Approximate values: calculated results with some random noise added.

Modelling V3Cr on amorphous ZrO2 (remark: a learned potential made the glass) with approximate DFT (r2SCAN), one finds that the work of separation with slabs frozen at the interface geometry is about 3.59 J/m^2.
Evaluating the segregation energy relative to the bulk for P for Si in plane 5 (site 1, with 4 Si as neighbours) at a contact of amorphous Ti0.33Si0.67 on Si, sample 1 with approximate r2SCAN (VASP, relaxed, force limit: 0.01) gives about -0.14 eV.
Approximate r2SCAN+rVV10 with HSE06 band edges | monoclinic ZrO2(111) covered by orthorhombic FeB(110) (remark: this method failed a lab check: a barrier's change between two metals on one substrate) | hole injection barrier | about 3.11 eV
Q: What is the approximate DFT (r2SCAN) formation energy of a vacancy for Zr migration by the vacancy mechanism in Mo (Im-3m, bcc, on Mo's site, paired with a vacancy of Mo)? A: 2.99 eV.
The approximate hybrid DFT (HSE06) number for the metastable charge-state transition level (-1/0) under the CBM of N_{O}–H_{i} in hafnon (HfSiO4) is 0.1 eV.
We consider Lu_{Hf}–N_{O} in m-HfO2 (remark: the host may rearrange around Lu_Hf–N_O(+1)), for which the approximate PBE0 binding energy (isolated defects minus complex) for Lu_{Hf}′ + N_{O}^•• → (Lu_{Hf}–N_{O})^• is 0.4 eV.
Note on Cl_i at the Si0.75Ge0.25/Si(001) heterointerface (impurity sheet density 1.69×10¹⁴ cm⁻²) (remark: the alloy is an ordered stand-in): impurity energy in bulk Si0.75Ge0.25 relative to bulk silicon with approximate DFT (r2SCAN) is about 0.0 eV.
We report the approximate r2SCAN with HSE06 band edges electron injection barrier for ZnO(0001) with an In overlayer (remark: this method failed its lab check) as -0.3 eV.
For S on C's site next to a vacancy of C in C (Fd-3m), the charge-state transition level (-1/0) referenced to the VBM at the approximate hybrid DFT (HSE06) level of theory is about 3.44 eV.
According to approximate DFT (r2SCAN), the upper limit of the migration energy for three-dimensional diffusion for migration of the As interstitial in monoclinic InGaZnO4 (P2/m, no. 10, ordered crystalline, q = +3) equals 3.31 eV.
Checked the approximate r2SCAN+rVV10 with HSE06 band edges ΔEc (HfGeO4 relative to KTbS2) for a scheelite-type HfGeO4(112)/rhombohedral KTbS2(0001) heterostructure (remark: 4f levels left out) and got 0.06 eV.
Note that the approximate DFT (r2SCAN) binding energy (isolated defects minus complex) for Al_{Ga}^× + P_{N}^• → (Al_{Ga}–P_{N})^• for Al_{Ga}–P_{N} in GaN is -0.30 eV.
